Estimates, from a fitted model

For each compound: ML-estimated lattice thermal conductivity [W/m·K]; ML-estimated enthalpy of formation [eV atom⁻¹]; ML-estimated total thermal conductivity [W/mK]; ML-estimated volume per atom [Å³ per atom]
Co2Mg2Yb 4.80 -0.11 20.0 19.02
La0.89Fe4Sb4.6878Ge7.3322 2.12 -0.23 1.72 18.59
SnBeAs2 17.1 -0.19 11.1 21.8
SnYTe3 1.10 -0.89 1.18 32.7
LiMnSb0.04As0.96 4.46 -0.60 5.8 18.62
Be3O2 34.3 -2.22 32.3 7.62
Cd3Si2S6 1.91 -0.78 1.38 22.2
KPS2 [R-3m] 1.09 -0.77 1.70 26.8
BiIn2Sb2YbZr 1.43 -0.60 6.5 27.1
CdSiSb2 4.26 -0.03 4.68 29.2
trigonal CdMg2As2 [P-3m1, #164] 1.43 -0.57 1.99 21.8
cubic InCdAgSe3 [F-43m, #216] 0.82 -0.54 0.83 27.6
Ca3GaSb3 1.29 -0.92 1.48 29.4
Ag3GaAl2Se6 0.58 -0.65 0.55 24.1
cubic Ta0.81Rh0.01Co0.99Sb [F-43m, #216] 2.97 -0.31 4.25 17.64
Bi4PbS7 [P-3m1] 1.11 -0.34 0.81 25.5